1. Al4Cu49Rh7Au4 (P4/mnc), neutral Cu vacancy defect, Cu-rich: ML-r²SCAN formation energy 0.73 eV
2. YSbS3 (I41/acd): ML-r2SCAN+D4 formation energy -1.30 eV/atom
3. SrTi0.5Hf0.5O3/LaScO3 on PrScO3(001): an ML model of a dielectric-dependent hybrid with spin–orbit coupling (remark: this method failed a lab check) electron barrier from the first layer into the second 1.63 eV
4. Cs5AuI4 (P-31m): ML-r2SCAN+rVV10 hole mass 5.0 m_e
5. NaBaHgBi (P42/mmc): ML-r2SCAN+rVV10 bulk modulus 29.6 GPa
6. ordered MnAsTe1.5S0.5 (C2): ML-r2SCAN and r2SCAN+rVV10 static dielectric constant 21.5
7. ML ZrNCl/PtTe interface: ML-r2SCAN+rVV10 unrelaxed work of separation 0.23 J/m²
8. HfRhSb (F-43m), (110) surface, from the bulk band edges: ML-r²SCAN ionization potential 4.29 eV
9. CsLiTeCl6 (R-3), at 300 K: ML-r2SCAN+rVV10 isotopically pure lattice thermal conductivity 0.57 W/(m K)
10. ordered GeSe0.75S0.25 (P42/m): ML-r2SCAN+rVV10 formation energy -0.19 eV/atom
11. ordered CdTe0.5Se0.5 (R3m): ML-r2SCAN and r2SCAN+rVV10 electronic permittivity 7.25
12. Ac2HPO2 (P-3m1): ML-r²SCAN hole mass 0.90 m_e